Estimates, from a fitted model

# ML-estimated elastic constant c12 [GPa]; ML-estimated bulk modulus [GPa]
GaCoMo (space group Im-3m) | 149 188
CsRbCl2 | 7.9 17.1
CrCsNi | 11.7 20.3
KTaSe$_3$ | 19.3 28.4
TlLaO2 | 55 64
AlVO$_4$ (aluminum vanadate) | 90 120
TaNi | 175 210
CsBaF$_3$ | 23.2 36.6